# Neural-network predictions

a-Al26.5Ga17.7O35.2N20.7 / an ML model of a learned potential / density: 3.59 g/cm³
Ba3ScNp2O9 (Cm) / ML-r²SCAN / mean electron effective mass: 15.9 electron masses
BaGeLiSnSe4 (I-4), (2 1 1)-oriented surface / ML-r²SCAN / surface energy: 0.23 J/m²
SrCa2Mg6H24Ru3 (P1), Sr self-interstitial / ML-r2SCAN with HSE06 band edges (remark: further charges may be stable) / transition level above valence band (+1/0): 3.53 eV
C9H14BrCl3 (P-1) / ML-HSEsol / formation energy: -0.20 eV per atom
amorphous Sb34S48Te18 / ML-r2SCAN with HSE06's shift (remark: a learned potential made the glass; this method failed a lab check) / predicted Tauc gap: 1.17 eV
Mg3RhPd (Cmcm), (1 3 0)-oriented surface / ML-r²SCAN / surface energy: 1.26 J/m²
amorphous Hf87Al13 oxynitride with 34% N / ML-r2SCAN with HSE06's shift (remark: a learned potential made the glass; this method failed a lab check) / predicted Tauc gap: 3.63 eV